crystal  space group  method  elastic constant (C13) [GPa]
GaZn5Nb6  Cmmm  ML-r2SCAN  128
SiV2Au  Ama2  ML-r2SCAN  95
Y10Ge3As3  P-62m  ML-r2SCAN  36
HgCdMg4Se6  P1  ML-r²SCAN+rVV10 and r²SCAN  37
Sn2Ca4H  I4/mmm  ML-r2SCAN  20
OSi3  P21/m  ML-r2SCAN  37
AlRhGe4  I4/mcm  ML-r2SCAN  60
CoCu3O4  C2/m  ML-r2SCAN  90